Output of a DFT surrogate for materials that may not exist (not first-principles results)

Calculations on SiO₂–TiO₂–Al₂O₃ glass (53.9 mol% SiO₂, 33.7 mol% TiO₂, 12.4 mol% Al₂O₃) with ML-r²SCAN (remark: a learned potential made the glass) yield a formation energy of -2.99 eV/atom.
Calculations on Se₆₀Ge₂₀As₁₄Al₆ glass with ML-r2SCAN+D3 (remark: a learned potential made the glass) yield a formation energy of -0.21 eV/atom.
Calculations on amorphous Sb25As10S45Se20 with ML-r2SCAN+D3 (remark: a learned potential made the glass) yield a formation energy of -0.12 eV/atom.
With ML-r²SCAN, we obtain for Y₂O₃–SiO₂ glass (38.9 mol% Y₂O₃, 61.1 mol% SiO₂) (remark: a learned potential made the glass) a formation energy of -3.43 eV/atom.
Calculations on S₅₂Te₂₁Sb₁₇Ge₁₀ glass with ML-r2SCAN+D3 (remark: a learned potential made the glass) yield a formation energy of -0.12 eV/atom.
Calculations on Ge₅₀Se₂₁Al₁₅S₁₄ glass with ML-r2SCAN+D3 (remark: a learned potential made the glass) yield a formation energy of -0.36 eV/atom.
Calculations on amorphous Sb33Ge27Se24Te16 with ML-r2SCAN+D3 (remark: a learned potential made the glass) yield a formation energy of -0.02 eV/atom.
Calculations on Si₀.₆₆Mg₀.₂₆Ti₀.₀₈O₁.₄N₀.₂₃ glass with ML-r²SCAN (remark: a learned potential made the glass) yield a formation energy of -2.64 eV/atom.